According to ML-r²SCAN, tetragonal Ti2Ga5Ge (space group No. 123) has an E-modulus of 176 GPa.